crystal	space group	theory	σ_abs/V for a small spherical nanoparticle in water at λ = 400–700 nm [μm²/μm³]
NiAuGe2	P-3m1, trigonal	ML-r2SCAN meta-GGA	15.1
MgNiRhFe	F-43m, cubic	ML-r2SCAN meta-GGA	13.7
MgAgTi	P2/m, monoclinic	ML-r2SCAN meta-GGA	14.6
Ba2Au3In4Ga	Amm2, orthorhombic	ML-r2SCAN meta-GGA	20.7
YU3Ni4Sn4	P63mc, hexagonal	ML-r2SCAN meta-GGA	12.9
Y6FeAsPS3	C222, orthorhombic	ML-r2SCAN meta-GGA	17.7
Hf2LaAl3	P63/mmc, hexagonal	ML-r2SCAN meta-GGA	13.7
BaPdNiSn2	I-4m2, tetragonal	ML-r2SCAN meta-GGA	23.6